{"compound": "glassy Al0.45Ge0.39Y0.16O1.34N0.24", "method": "ML-DFT-HSE06", "remark": "a learned potential made the glass", "estimated band gap (tail states included) [eV]": 4.16}
{"compound": "glassy Se61Ge24Si9Ga6", "method": "ML-r2SCAN+D3", "remark": "a learned potential made the glass", "estimated band gap E_g excluding band-tail states [eV]": 1.80}
{"compound": "glassy Se52Si21S16As11", "method": "ML-r2SCAN+D3", "remark": "a learned potential made the glass", "estimated band gap E_g excluding band-tail states [eV]": 2.19}
{"compound": "glassy Si0.82Sr0.18O1.26N0.38", "method": "ML-DFT-HSE06", "remark": "a learned potential made the glass", "estimated band gap (tail states included) [eV]": 4.48}
{"compound": "glassy Ta2O5-SiO2 (molar ratio 35.1:64.9)", "method": "ML-DFT-HSE06", "remark": "a learned potential made the glass", "estimated band gap (tail states included) [eV]": 5.04}
{"compound": "amorphous Ga31S14Si4Se51", "method": "ML-DFT-HSE06", "remark": "a learned potential made the glass", "estimated band gap E_g excluding band-tail states [eV]": 2.59}
{"compound": "amorphous Si77Ti23 oxide", "method": "ML-DFT-r2SCAN", "remark": "a learned potential made the glass", "estimated band gap (tail states included) [eV]": 3.70}
{"compound": "glassy SiO2-Y2O3-Ta2O5 (molar ratio 85.7:11.4:2.9)", "method": "ML-DFT-r2SCAN", "remark": "a learned potential made the glass", "estimated band gap (tail states included) [eV]": 4.51}
{"compound": "amorphous As22Ge36Se34Te8", "method": "ML-r2SCAN+D3", "remark": "a learned potential made the glass", "estimated band gap E_g excluding band-tail states [eV]": 1.29}
{"compound": "glassy Te30S29Al20Ge13As8", "method": "ML-r2SCAN+D3", "remark": "a learned potential made the glass", "estimated band gap E_g excluding band-tail states [eV]": 1.49}
{"compound": "glassy SiO2-Al2O3-Y2O3 (molar ratio 76.5:18.5:4.9)", "method": "ML-DFT-r2SCAN", "remark": "a learned potential made the glass", "estimated band gap (tail states included) [eV]": 4.68}
{"compound": "glassy Si0.66Ta0.24Al0.1O1.04N0.69", "method": "ML-DFT-HSE06", "remark": "a learned potential made the glass", "estimated band gap (tail states included) [eV]": 3.36}
{"compound": "glassy Ge34Te29As28Se9", "method": "ML-r2SCAN+D3", "remark": "a learned potential made the glass", "estimated band gap E_g excluding band-tail states [eV]": 1.09}
{"compound": "amorphous Al oxynitride with 17% N", "method": "ML-DFT-r2SCAN", "remark": "a learned potential made the glass", "estimated band gap (tail states included) [eV]": 3.26}
{"compound": "amorphous Sb58La42 oxide", "method": "ML-DFT-HSE06", "remark": "a learned potential made the glass", "estimated band gap (tail states included) [eV]": 4.14}
{"compound": "glassy SiO2-Al2O3-Sc2O3 (molar ratio 64.9:27.7:7.4)", "method": "ML-DFT-r2SCAN", "remark": "a learned potential made the glass", "estimated band gap (tail states included) [eV]": 4.33}
{"compound": "amorphous Ge14Sb15As10Se61", "method": "ML-DFT-HSE06", "remark": "a learned potential made the glass", "estimated band gap E_g excluding band-tail states [eV]": 2.21}
{"compound": "glassy SiO2-MgO (molar ratio 75:25)", "method": "ML-DFT-r2SCAN", "remark": "a learned potential made the glass", "estimated band gap (tail states included) [eV]": 4.46}
{"compound": "amorphous Sc68Sb32 oxynitride with 6% N", "method": "ML-DFT-r2SCAN", "remark": "a learned potential made the glass", "estimated band gap (tail states included) [eV]": 3.02}
{"compound": "glassy Si58Se42", "method": "ML-DFT-HSE06", "remark": "a learned potential made the glass", "estimated band gap E_g excluding band-tail states [eV]": 2.27}
{"compound": "amorphous As44Te26S30", "method": "ML-DFT-HSE06", "remark": "a learned potential made the glass", "estimated band gap E_g excluding band-tail states [eV]": 1.81}
{"compound": "glassy Si0.68Mg0.16Sr0.16O0.98N0.46", "method": "ML-DFT-HSE06", "remark": "a learned potential made the glass", "estimated band gap (tail states included) [eV]": 4.36}
{"compound": "amorphous Ti45S39La16 oxide", "method": "ML-DFT-r2SCAN", "remark": "a learned potential made the glass", "estimated band gap (tail states included) [eV]": 2.80}
{"compound": "glassy S54As39Sb7", "method": "ML-DFT-HSE06", "remark": "a learned potential made the glass", "estimated band gap E_g excluding band-tail states [eV]": 2.47}
{"compound": "glassy MgO-SiO2-La2O3-Ta2O5 (molar ratio 54.7:29.1:10.5:5.8)", "method": "ML-DFT-HSE06", "remark": "a learned potential made the glass", "estimated band gap (tail states included) [eV]": 5.35}
{"compound": "glassy SrO-SiO2-Y2O3 (molar ratio 47.5:42:10.5)", "method": "ML-DFT-HSE06", "remark": "a learned potential made the glass", "estimated band gap (tail states included) [eV]": 5.21}
{"compound": "amorphous Si53Al32Y15 oxide", "method": "ML-DFT-r2SCAN", "remark": "a learned potential made the glass", "estimated band gap (tail states included) [eV]": 4.62}
{"compound": "amorphous Ge28Sb11Te30Se31", "method": "ML-r2SCAN+D3", "remark": "a learned potential made the glass", "estimated band gap E_g excluding band-tail states [eV]": 1.20}
{"compound": "glassy Al2O3-Ta2O5-SiO2 (molar ratio 75.2:15.2:9.5)", "method": "ML-DFT-HSE06", "remark": "a learned potential made the glass", "estimated band gap (tail states included) [eV]": 5.15}
{"compound": "glassy SiO2-TiO2 (molar ratio 98:2)", "method": "ML-DFT-HSE06", "remark": "a learned potential made the glass", "estimated band gap (tail states included) [eV]": 5.95}
{"compound": "amorphous La54Si34Mg12 oxide", "method": "ML-DFT-HSE06", "remark": "a learned potential made the glass", "estimated band gap (tail states included) [eV]": 5.47}
{"compound": "amorphous La39Si29Y26Ti6 oxide", "method": "ML-DFT-r2SCAN", "remark": "a learned potential made the glass", "estimated band gap (tail states included) [eV]": 3.90}